Likewise, Pr<sub>2</sub>Sn<sub>2</sub>Se<sub>7</sub> possesses an ML-estimated bulk modulus B of 70 GPa.
Product: Co<sub>2</sub>B<sub>7</sub>
ML-estimated shear modulus: 150 GPa
As a reference point, NdMn<sub>5.07</sub>Fe<sub>0.93</sub>Si<sub>6</sub> has an ML-estimated Youngs modulus of 358 GPa.
RT ML-estimated Debye temperature θ_D of SPt<sub>2</sub>C: 200 K